HfGe3O5 (Cmcm); ML-r²SCAN+U; hole density-of-states effective mass 1.67 m₀
orthorhombic Br4H13P3S15Zn (Imm2, No. 44); ML-r²SCAN+rVV10; hole density-of-states effective mass 6.1 m₀
monoclinic C4H7NO4 (P21, No. 4); ML-r²SCAN+rVV10; hole density-of-states effective mass 8.6 m₀
tetragonal Cl5Fr2Ni (P4/mmm, No. 123); ML-r²SCAN+U+rVV10; hole density-of-states effective mass 4.6 m₀
triclinic Dy2Ir2Na4O35Te10 (P-1, No. 2); ML-DFT (r2SCAN); hole density-of-states effective mass 8.2 m₀
monoclinic CoMg2O6Sb (P21/c, No. 14); ML-r²SCAN+U; hole density-of-states effective mass 5.9 m₀
orthorhombic ordered SrTe0.5S0.5 (Pmmn, No. 59); ML-r²SCAN+rVV10; hole density-of-states effective mass 0.93 m₀
Cs2Y2HfCu4S8 (P21/c); ML-DFT (r2SCAN); hole density-of-states effective mass 2.20 m₀